Formula  Space group  Theory  Predicted band-gap energy [eV]
monoclinic InPd3Sn2  C2/m, #12  ML-DFT-r2SCAN  0.00